Machine-learning estimates, not calculations

ML-predicted r2SCAN predicts that W migration by the interstitial mechanism in AlAs in F-43m (zinc-blende, charge +3) has a migration barrier of 1.86 eV.
surrogate HSE06 gives W on Hf's site next to interstitial Cu in monoclinic HfO2 a binding energy evaluated at the host's own trapped hole's level of -1.19 eV.